Surrogate-model predictions for materials that may not exist

## Cd3Sc2Ti3O12 (space group Pmmm)
ML-r²SCANh results
static εr: 62.2